Machine-learning estimates, not calculations

crystal; theory; remark; work of separation (WoS) [J/m2]
Hf(0001) on MgWO4(−111) (wolframite structure); estimated r²SCAN+rVV10; this method failed a lab check: a work of adhesion's change between two substrates; 2.94